Learned estimates of DFT results for possibly hypothetical materials:

With ML-r²SCAN+rVV10, we obtain for monoclinic C₂H₇CoNO₆V₂ (space group P2₁/c) a hole effective mass mh* of 12.3 m0.
With ML-r2SCAN, we obtain for monoclinic K₃CrGe₃C₆N₁₂ (space group P2₁/c) a hole effective mass mh* of 3.9 m0.
Calculations on monoclinic Ba₂V₃O₉ (space group P2₁) with ML-r²SCAN+U yield a hole effective mass mh* of 23.8 m0.
With ML-r²SCAN+rVV10, we obtain for monoclinic C₁₂H₃₀I₄N₂ (space group C2/m) a hole effective mass mh* of 3.3 m0.
With ML-r²SCAN+rVV10, we obtain for monoclinic CsPb₂LaSe₄ (space group P2/m) a hole effective mass mh* of 0.54 m0.
With ML-r²SCAN+U, we obtain for BaWF6 (space group C2/m) a hole effective mass mh* of 18.3 m0.
Calculations on tetragonal Al₂AsP (space group I4̄2d) with ML-r2SCAN yield a hole effective mass mh* of 0.58 m0.
Calculations on monoclinic C₆H₁₃CdNO₉ (space group P2₁) with ML-r²SCAN+rVV10 yield a hole effective mass mh* of 7.5 m0.